Machine-learning estimates, not calculations

Crystal & Space group & System & Method & Remark & Result \\
\hline
monoclinic ZrO$_2$ & P2$_1$/c & Ag substitutional on Zr next to an In substitutional on Zr & surrogate HSE & - & E$_b$ ($\mathrm{Ag_{Zr}}^{-1}$ + $\mathrm{In_{Zr}}^{-1}$ ⇌ ($\mathrm{Ag_{Zr}}$-$\mathrm{In_{Zr}}$)$^{-2}$, energy released on pairing) 0.21 eV \\
m-HfO$_2$ & - & Ba substitutional on Hf next to a Be substitutional on Hf & estimated HSE & shallow levels aren't counted & charge-state transition level (-2/-3) referenced to the VBM 2.67 eV \\
4H-SiC & P63mc & Au on Si's site next to interstitial Li & ML-predicted HSE & shallow levels aren't counted & charge-state transition level (0/-1) referenced to the VBM 1.33 eV \\
hexagonal GaN & - & Ge substitutional on Ga next to Fe in an interstitial position & ML-predicted HSE & shallow levels aren't counted & charge-state transition level (+2/+1) under the CBM 1.09 eV \\
cubic In$_2$O$_3$ & - & Ti substitutional on In next to the In self-interstitial & estimated HSE & shallow levels aren't counted & charge-state transition level (+4/+2) referenced to the VBM 2.07 eV \\
wurtzite ZnO & P6$_3$mc & Mg substitutional on Zn next to a Si substitutional on O & estimated HSE & - & E$_b$ (neutral pair from neutral constituents, energy released on pairing) -0.36 eV \\
bixbyite Y$_2$O$_3$ & - & Ca substitutional on Y next to a Mn substitutional on Y & estimated HSE & shallow levels aren't counted & charge-state transition level (-1/-2) referenced to the VBM 2.83 eV \\
wurtzite BeO & P6$_3$mc & Zr diffusing interstitially, q = +2 & ML-HSE & - & migration barrier 2.02 eV \\